Within ML-r2SCAN, the Ta–Au antisite pair in AuRe3Ta7 [I4mm, #107] (charge: 0) is found to have an energy required to interchange two atoms on nearby lattice sites of 0.7 eV.
Within ML-r²SCAN+U, MgO6S2 [Pmn2_1, #31] (remark: without LO-TO splitting) is found to have a highest-frequency Γ mode without LO–TO splitting of 1306 cm⁻¹.